Al1 Ni1 Pd6 (Cmmm, orthorhombic); ML-r2SCAN meta-GGA; Young's modulus: 151 GPa
Pt1 S1 Si1 (P213, cubic); ML-r2SCAN+rVV10; Young's modulus: 242 GPa
Sr2InGeRh3Se9 (I41/amd); ML-r2SCAN+rVV10; Young's modulus: 65 GPa
Be1 Pd1 Pt1 (I4mm, tetragonal); ML-r2SCAN meta-GGA; Young's modulus: 204 GPa
C1 Li3 O9 P3 V1 (P213, cubic); ML-r2SCAN+U; Young's modulus: 91 GPa
Ni2 Sb1 Se2 (I4/mmm, tetragonal); ML-r2SCAN meta-GGA; Young's modulus: 80 GPa
CaGa9AsPd (P6/mmm); ML-r2SCAN meta-GGA; Young's modulus: 47.7 GPa
S1 Sc4 Se2 (Cmmm, orthorhombic); ML-r2SCAN meta-GGA; Young's modulus: 107 GPa
As2 Ni1 O4 (P21/c, monoclinic); ML-r2SCAN+U+rVV10; Young's modulus: 74 GPa
Ir3 Mn1 (Cmcm, orthorhombic); ML-r2SCAN meta-GGA; Young's modulus: 380 GPa
Cr1 N1 Ta1 Zn1 (F-43m, cubic); ML-r2SCAN meta-GGA; Young's modulus: 270 GPa
Na4HgI4 (I4/m); ML-r2SCAN+rVV10; Young's modulus: 16.1 GPa